Properties predicted by machine learning for real and hypothetical materials (not first-principles results)

## La2 N5 Ru1 Ta1 (Cmc21)
ML-r2SCAN results
cohesive energy with spin-orbit coupling: 6.2 eV/atom